double-layer FeCl2 by ML-r2SCAN+rVV10 (remark: this method failed a lab check) => ideal work of separation 0.207 J/m2
double-layer SbTe2 by ML-r2SCAN+rVV10 (remark: this method failed a lab check) => ideal work of separation 0.362 J/m2
double-layer CrK2S4 by ML-r2SCAN+rVV10 (remark: this method failed a lab check) => ideal work of separation 0.255 J/m2
double-layer GaSiTe3 by ML-r2SCAN+rVV10 (remark: this method failed a lab check) => ideal work of separation 0.271 J/m2